These calculated values have been blurred a little, so none is exact

crystal  space group  case  functional  result
SiC  F-43m  Co on interstitial sites in the 0 charge state, 3C, unpaired electrons: 1  approximate r2SCAN  migration barrier (in all three dimensions) 2.73 eV
Al2O3  -  Ga on interstitial sites, q = +3, corundum  approximate r2SCAN  rate-limiting migration barrier (in all three dimensions) 2.02 eV